Estimated by a model fitted to DFT

Task: estimate the ML-predicted r2SCAN+rVV10 result for P4/mmm MnIr(112) on Pnnm RuP2(010) (remark: this method failed a lab check: work of separation).
Answer: W_sep 3.2 J/m²

Task: estimate the ML-predicted r2SCAN+rVV10 result for monoclinic Te2O5 (001) with a rhombohedral GeTe (11-20) overlayer.
Answer: W_sep 0.6 J/m²

Task: estimate the ML-predicted r2SCAN+rVV10 result for hexagonal GaN (0001)B with a rhombohedral NaRhO2 (0001) overlayer.
Answer: W_sep 1.9 J/m²

Task: estimate the ML-predicted r2SCAN+rVV10 result for P4/nmm HfSiS(001) on C2/m CoGe(001).
Answer: W_sep 1.6 J/m²

Q: What does ML-predicted r2SCAN+rVV10 give for the baddeleyite-type ZrO2 (111)/Pt (001) interface (remark: this method failed a lab check: a work of adhesion's change between two substrates)?
A: The W_sep is 1.3 J/m².

Q: What does ML-predicted r2SCAN+rVV10 give for tetragonal MoSi2 (001) with a cubic LaMg (100) overlayer?
A: The W_sep is 2.9 J/m².

Q: What does ML-predicted r2SCAN+rVV10 give for V(110) on Si-ended Mo3Si(110) (A15 structure) (remark: this method has passed no lab check, and failed one on pairs that react)?
A: The W_sep is 4.8 J/m².

Q: What does ML-predicted r2SCAN+rVV10 give for Pnma ZrPtGe(100) on R-3m Ba3Nb2O8(01-12) (remark: this method failed a lab check: work of separation)?
A: The W_sep is 1.6 J/m².

Q: What does ML-predicted r2SCAN+rVV10 give for Ruddlesden-Popper Ba2ZrS4 (110) with a rhombohedral PdCoO2 (01-12) overlayer (remark: this method failed a lab check: work of separation)?
A: The W_sep is 1.2 J/m².

Q: What does ML-predicted r2SCAN+rVV10 give for cubic LaB6 (111) with a hexagonal CuS (0001) overlayer?
A: The W_sep is 1.3 J/m².

Task: estimate the ML-predicted r2SCAN+rVV10 result for cubic ZrIr3 (100) with a tetragonal CoGa3 (001) overlayer.
Answer: W_sep 5 J/m²

Task: estimate the ML-predicted r2SCAN+rVV10 result for Pm-3m Pd3Sn(100) on Pm-3m Na3OCl(100) (remark: this method failed a lab check: work of separation).
Answer: W_sep 1.3 J/m²

Q: What does ML-predicted r2SCAN+rVV10 give for tetragonal Cu2CdSnS4 (001) with a cubic TiIr3 (100) overlayer (remark: this method failed a lab check: work of separation)?
A: The W_sep is 2.8 J/m².

Q: What does ML-predicted r2SCAN+rVV10 give for Sr(111) on CaTiO3(001) (orthorhombic perovskite structure) (remark: this method failed a lab check: a work of adhesion's change between two substrates)?
A: The W_sep is 1 J/m².

Q: What does ML-predicted r2SCAN+rVV10 give for C15 YRh2 (110) with a cubic LaPt2 (110) overlayer?
A: The W_sep is 4.1 J/m².

Q: What does ML-predicted r2SCAN+rVV10 give for Pm-3m KMgH3(100) on R-3m CaCN2(11-20)?
A: The W_sep is 0.4 J/m².